Surrogate-model predictions

ML-HSE06 predicts that Be on C's site next to Sb on C's site in 3C-SiC has a fixed-charge binding energy (q = +2) of 0.82 eV.
ML-HSE06 gives C at a Si site paired with an extra, interstitial Si atom in alpha-quartz SiO2 (P3221) a binding energy evaluated at the conduction band's bottom of 2.98 eV.
ML-HSE06 predicts that Fe on Ga's site next to Mo on Ga's site in β-Ga2O3 has a binding energy of the pair in charge state -1 of 0.05 eV.
ML-estimated HSE06 predicts that an extra Mn atom between lattice sites and a single Ba atom replacing Zr on neighbouring sites in monoclinic ZrO2 (P21/c) has a charge-conserving binding energy for Ba_Zr(0) + Mn_i(+4) → Ba_Zr–Mn_i(+4) of 0.22 eV.
ML-predicted HSE06 gives the nearest-neighbour pair of an interstitial H atom and Fe at a site normally held by Al in wurtzite AlN (P63mc) a complex binding energy for total charge +1 of 0.27 eV.